Learned estimates of DFT results for possibly hypothetical materials:

KRbY2Te4 [P-3m1], interstitial Rb
functional: ML-HSE06
remark: further charges may be stable
trap level Et − Ev (+/0): 2.0 eV

BaAg2GeS4 [I-42m]
functional: ML-r²SCAN+rVV10
bulk modulus K: 54 GPa

trigonal CoGaS3 [P-3m1]
functional: ML-r²SCAN+rVV10
effective mass of electrons: 0.9 m₀

barium tungstate (101) (scheelite structure)–iridium(001) interface
functional: ML-r²SCAN+rVV10 with HSE06 band edges
electron Schottky barrier: 2.8 eV

amorphous La70W18In12 oxide
functional: ML-r²SCAN+rVV10
remark: a learned potential made the glass
ρ: 6.5 g/cm³

triclinic Ti15Hf4OsO40 [P-1], (011) slab
functional: ML-r2SCAN
surface formation energy: 1.1 J/m²

Ba3SrTe4 [P3c1], (0001) surface, from the bulk band edges
functional: ML-HSE06
ionization potential (IP): 4.3 eV

R-3m Sr3P2O8(0001) on I-42d CuInSe2(101)
functional: ML-r²SCAN+rVV10 with HSE06 band edges
VBM of Sr3P2O8 relative to CuInSe2: -1.1 eV